Approximate values from a learned model (not simulated directly)

ML-r2SCAN on a learned potential's paths run on Eu3(BO3)2 (P1), B migration by the vacancy mechanism, charge: 3, path: the easiest finished: activation energy for migration = 1.70 eV
ML-r2SCAN with HSE06 band edges run on orthorhombic ZnYLuO4 (Cmcm, #63), zinc on the yttrium site (remark: further charges may be stable) finished: (0/1-) charge transition level above the VBM = 1.00 eV
ML-r2SCAN+rVV10 run on orthorhombic Mg3SbP (111) (Pba2, #32) finished: valence band maximum below the vacuum level = 4.30 eV
an ML model of the study of a defect (r2SCAN+rVV10, against HSE06's band edges, with one trapped carrier's self-interaction removed) run on tetragonal ordered Mg0.5Cd0.5Te (I-42d, #122), aluminum-on-magnesium substitution (remark: further charges may be stable) finished: E_form (mid-gap Fermi level, growth conditions favoring the defect) = -0.04 eV
ML-r2SCAN run on monoclinic LiBiAs2O7 (C2, #5) finished: modulus of rigidity = 29.3 GPa
ML-r2SCAN run on tetragonal AgBS2 (102) (I-42d, #122) finished: E_surf = 0.29 J m-2
ML-RPBE run on orthorhombic ScPtGe (101) (Pnma, #62) finished: CO adsorption energy (RPBE) = -1.00 eV
ML-HSE06 + SOC run on Al0.9375Ga0.0625Sb/In0.6875Ga0.3125As0.125Sb0.875 on GaSb(001) (remark: this method failed a lab check) finished: ΔE_c (In0.6875Ga0.3125As0.125Sb0.875 relative to Al0.9375Ga0.0625Sb) = -0.79 eV
ML-GW (G0W0 from r2SCAN) run on hexagonal YP (P-62m, #189) finished: predicted energy gap = 0.52 eV
ML-r2SCAN+D3 run on amorphous Te-Si-Se-Ga (12 at.% Si, 9 at.% Se and 8 at.% Ga, balance Te) (remark: a learned potential made the glass) finished: formation energy per atom = -0.05 eV per atom
ML-r2SCAN run on Nd2FeO5 (P21/c), (102) surface finished: E_surf = 0.78 J m-2
ML-DD-RSH-CAM run on triclinic Li4WO5 (P-1, #2), antimony-on-tungsten substitution (remark: further charges may be stable) finished: (0/1-) charge transition level above the VBM = 2.39 eV
ML-r2SCAN run on orthorhombic YAl4 (Imma, #74) finished: Drude plasma energy ħΩ_p = 4.24 eV
ML-r2SCAN+rVV10 run on orthorhombic LaTiAsS6 (Pmc21, #26) finished: enthalpy of formation = -1.21 eV per atom
ML-r2SCAN run on a-SiO2/(Tc,Te)O_x/a-HfO2 (Tc:Te = 75:25 in the interlayer) (remark: a learned potential made the glass; this method failed a lab check; the HfO2 is largely crystalline) finished: shift in threshold voltage = -0.337 V
ML-r2SCAN run on crystalline Nb3Ru on an amorphous ZrO2 substrate (remark: a learned potential made the glass) finished: rigid work of separation = 3.33 J m-2